Machine-learning estimates, not calculations

Crystal	System	Theory	Migration barrier [eV]
zinc(II) selenide (ZnSe)	Vac_Se-mediated F_Se diffusion, 3+ charge state	surrogate DFT-r2SCAN	1.5
orthorhombic disilicon dinitride oxide	migration of the Te interstitial, 2+ charge state	estimated DFT-r2SCAN	0.97